{"compound": "tetragonal Ru2Ni9Ga3Mn2", "space_group": "P4/mmm, no. 123", "method": "ML-DFT-r2SCAN", "reflectance (dip in reflectance) [%]": 55.9}
{"compound": "triclinic ZnNa3Rb4KTe7", "space_group": "P-1, no. 2", "method": "ML-r2SCAN+SOC", "conduction spin splitting coefficient α [eV Å]": 0.0000}